compound  symmetry  method  elastic constant C12 [GPa]
Pd9Cu2Ag  P4/mmm  ML-DFT-r2SCAN  156
tetragonal Al1 Ga2 Ti1  I4̄m2  ML-DFT-r2SCAN  100
triclinic S1 Sb2 Sc2 Se1  P1  ML-DFT-r2SCAN  42
triclinic Ba1 O12 Se3 Sr2  P1̄  ML-DFT-r2SCAN  32
monoclinic Bi3 Nb1 Ni1 Ta1  C2/m  ML-DFT-r2SCAN  42
tetragonal Ga1 Hf2 Ni2 Sb1  I4̄2d  ML-DFT-r2SCAN  81
t-PtBi₂  -  ML-DFT-r2SCAN  55
TbFe5B2  Immm  ML-DFT-r2SCAN  119
tetragonal Ga2 In1 La1 Y1  I4̄m2  ML-DFT-r2SCAN  47
monoclinic Ba2 S4 Si1  P2₁/m  ML-r2SCAN+rVV10  17
orthorhombic Mn3 Si3 V2  Ibam  ML-DFT-r2SCAN  86
tetragonal La4 Sc1 Zn5  P4/mmm  ML-DFT-r2SCAN  45